Estimated by a model fitted to DFT

compound  functional  remark  result
I-42d SiO2(001) on Fd-3m Y2Ti2O7(100)  ML-predicted r2SCAN+rVV10  -  work of interfacial separation 2 J/m²
orthorhombic YSi(001) deposited on hexagonal Zn(0001)  ML-predicted r2SCAN+rVV10  -  work of interfacial separation 1.7 J/m²
P4/nmm PrOCl(001) on P42/nmc HfO2(001)  ML-predicted r2SCAN+rVV10  -  work of interfacial separation 0.4 J/m²
Mg(0001) on Ti-ended TiB2(0001) (aluminium diboride structure)  ML-predicted r2SCAN+rVV10  this method has passed no lab check, and failed one on pairs that react  work of separation (WoS) 2.7 J/m²
monoclinic ZrTe3(001) deposited on monoclinic Ga4GeO8(001)  ML-predicted r2SCAN+rVV10  this method failed a lab check: work of separation  work of interfacial separation 0.3 J/m²
GaSe(0001) [P-6m2] deposited on rhombohedral Sb2Te3(0001)  ML-predicted r2SCAN+rVV10  -  work of interfacial separation 0.2 J/m²
cubic SrPd2(100) deposited on tetragonal TaP(103)  ML-predicted r2SCAN+rVV10  -  work of interfacial separation 2.4 J/m²
Fm-3m Rh(110) on R-3c LaCuO3(11-20)  ML-predicted r2SCAN+rVV10  -  work of interfacial separation 3.1 J/m²
Cmc21 MoP2(010) on P63mc PbI2(0001)  ML-predicted r2SCAN+rVV10  this method failed a lab check: work of separation  work of interfacial separation 0.2 J/m²
cubic HfRu(100) deposited on cubic LuMg(100)  ML-predicted r2SCAN+rVV10  -  work of interfacial separation 4.4 J/m²
cubic Al(110) deposited on orthorhombic SrY2O4(001)  ML-predicted r2SCAN+rVV10  this method failed a lab check: work of separation  work of interfacial separation 1.4 J/m²
K(110) on top of Sn-terminated Zr2SnC(0001)  ML-predicted r2SCAN+rVV10  this method has passed no lab check, and failed one on pairs that react  work of separation (WoS) 1.4 J/m²